Estimated by a model fitted to DFT

compound & method & remark & interface separation energy [J m-2] \\
\hline
orthorhombic MoP2 (010) deposited on trirutile-type Bi2MgO6 (100) & surrogate r2SCAN+rVV10 & this method failed a lab check: work of separation & 3.53 \\
cubic TiC (100) deposited on tetragonal TaAs (101) & surrogate r2SCAN+rVV10 & - & 2.17 \\
I4/mmm HfH2(101) on Fm-3m YH2(111) & surrogate r2SCAN+rVV10 & - & 1.39 \\
orthorhombic FeSe2 (001) deposited on cubic K2O (110) & surrogate r2SCAN+rVV10 & - & 0.91 \\
hexagonal MoP (0001) deposited on MoSi2-type OsAl2 (001) & surrogate r2SCAN+rVV10 & this method failed a lab check: work of separation & 4.32 \\
cubic HfN (100) deposited on scheelite HfGeO4 (001) & surrogate r2SCAN+rVV10 & this method failed a lab check: work of separation & 2.61 \\
hexagonal HfB2 (10-11) deposited on orthorhombic BaCeO3 (001) & surrogate r2SCAN+rVV10 & this method failed a lab check: work of separation & 2.12 \\
hexagonal Ru7B3 (10-10) deposited on cubic CaO (100) & surrogate r2SCAN+rVV10 & this method failed a lab check: work of separation & 1.45 \\
P63/mmc Pt2Si3(0001) on Pm-3m Pd3Sn(111) & surrogate r2SCAN+rVV10 & - & 2.84 \\
monoclinic Cu6Sn5 (100) deposited on hexagonal Ru (0001) & surrogate r2SCAN+rVV10 & - & 3.14 \\
tetragonal Ga2Te5 (100) deposited on cubic SrF2 (111) & surrogate r2SCAN+rVV10 & - & 0.21 \\
orthorhombic SrBi2Ta2O9 (100) deposited on cubic MgSe (100) & surrogate r2SCAN+rVV10 & - & 1.33 \\
orthorhombic Au2O3 (100) deposited on enargite-type Cu3PSe4 (010) & surrogate r2SCAN+rVV10 & - & 1.59 \\
monoclinic TaS3 (10-2) deposited on cubic Co2MnSi (111) & surrogate r2SCAN+rVV10 & - & 2.25 \\
I4/m Nb5Se4(110) on I4/mmm Ca4Bi2O(001) & surrogate r2SCAN+rVV10 & this method failed a lab check: work of separation & 0.61 \\
hexagonal WC (10-10) deposited on triclinic HfZrO4 (110) [baddeleyite (110)] & surrogate r2SCAN+rVV10 & this method failed a lab check: work of separation & 1.47 \\